Estimates, from a fitted model

# ML-estimated energy gap [electron-volts]; ML-estimated Knoop hardness [HV]
Na0.25Li0.75Cl = 8.76 34.5
Tl3GeTe3 = 0.83 89
indium monoxide = 1.75 474
Tb4RuSe4O4 = 0.57 516
NaPrO2 = 4.55 477
Ag3PrS3 = 1.77 136
CeCa2H7Pd = 1.50 410
AlSBr = 4.55 128